Machine-learning estimates for materials that may not exist.

CsBaAsO4 [Pnma], at 300 K by ML-DFT-r2SCAN => isotopically pure κ<sub>ph</sub> 0.91 W m-1 K-1